Machine-learning estimates for materials that may not exist:

Within ML-r²SCAN+rVV10, a-Al0.35Hf0.33Si0.32O1.825 (remark: a learned potential made the glass) is found to have a Young's modulus of 112 GPa. InAs/AlxGa1−xN (x = 0.375) on In0.1875Ga0.8125N(0001) was studied in ML-HSE06 + spin-orbit coupling (remark: this method failed a lab check), where its hole barrier from the first layer into the second equals 1.30 eV. A substitutional strontium impurity at the silver site in Ag7TaSe6 [Pc] was studied in ML-r²SCAN with HSE06 band edges (remark: further charges may be stable), where its transition level above valence band (+1/0) equals 1.24 eV. A neutral Tl vacancy in TlTi3N2 [P63/mmc] (Tl-rich) was studied in ML-r²SCAN, where its formation energy equals 1.36 eV. ordered Hg0.25Mg0.75S [I-42m] was studied in ML-r²SCAN+rVV10, where its bulk modulus equals 62 GPa. Within ML-r²SCAN, SrAgPO4 [Cmcm] is found to have a hole mass of 1.87 m_e. Within ML-r²SCAN+rVV10 with HSE06 band edges, Pd(111) deposited on Al2O3(0001) (corundum structure) is found to have an electron barrier of 5.82 eV. CaMg3Co4Bi13 [P-1] was studied in ML-r²SCAN+rVV10, where its plasma frequency equals 2.33 eV. ZnTe(001) contacted by PtSn2 was studied in ML-r²SCAN with HSE06 band edges (remark: this method failed a lab check), where its electron barrier equals 1.26 eV. Within ML-r²SCAN+rVV10, Be(0001) deposited on ZnWO4(010) (wolframite type) (remark: this method failed a lab check) is found to have a work of separation of 0.85 J/m². Within ML-HSE06 + spin-orbit coupling, AlN/GaP1−xSbx (x = 0.25) on InP(001) (remark: this method failed a lab check) is found to have an electron barrier from the first layer into the second of -0.91 eV. Li6Ni2CuN3 [C2/m] was studied in ML-r²SCAN, where its formation energy equals -0.36 eV per atom.